{"compound": "LaPd2AlB", "space_group": "Pm", "method": "ML-r2SCAN", "intrinsic resistivity at 300 K [μΩ cm]": 53}
{"compound": "Sr2BiGaO6", "space_group": "P21/c", "system": "temperature: 300", "method": "ML-r2SCAN", "isotropic average of the lattice thermal conductivity tensor at room temperature without isotopic disorder (phonon Boltzmann equation, r2SCAN meta-GGA) [W/m-K]": 3.08}
{"compound": "NbNa12SbF24", "space_group": "R-3m", "method": "ML-r2SCAN", "remark": "without LO-TO splitting", "highest phonon wavenumber at q = 0 (without LO–TO splitting) [cm-1]": 620}
{"compound": "ordered Mg0.2Cd0.8S", "space_group": "I-4", "method": "ML-DD-RSH-CAM with spin-orbit coupling", "predicted band-gap energy [eV]": 3.25}
{"compound": "Ca4Sb2O", "space_group": "I4/mmm", "system": "interstitial Sb, in the growth that favours it most", "method": "ML-r2SCAN+rVV10 with HSE06 band edges", "remark": "further charges may be stable", "formation energy with the Fermi level at midgap [eV]": 2.67}
{"compound": "PtLa2Ge", "space_group": "P2_1/m", "system": "neutral platinum vacancy defect (Vac_Pt), Pt-rich growth conditions", "method": "ML-r2SCAN", "formation enthalpy [eV]": 2.49}
{"compound": "PtCo2Re", "space_group": "I-4m2", "method": "ML-r2SCAN", "intraband plasma frequency [eV]": 4.11}
{"compound": "3C-SiC(100)/Sc interface", "method": "ML-r2SCAN with HSE06 band edges", "remark": "this method failed a lab check", "E_c − E_F at the interface [eV]": 0.23}